Ag3In/ZnO(0001) metal-semiconductor junction; ML-r2SCAN with HSE06 band edges (remark: this method failed a lab check); φBn -0.2 eV
V3Pd on 4H-SiC(0001); ML-r2SCAN with HSE06 band edges (remark: this method failed a lab check); φBn 1.0 eV
ZrOs on 6H-SiC(0001); ML-r2SCAN with HSE06 band edges (remark: this method failed a lab check); φBn 1.1 eV
ScB2 on β-Ga2O3(-201); ML-r2SCAN with HSE06 band edges (remark: this method failed a lab check); φBn -0.3 eV